# A fitted model's guesses for known or invented materials (not first-principles results)

ML-r2SCAN run on AlSi3Cr8O16 in P-4m2, No. 115 finished: bulk modulus = 191 GPa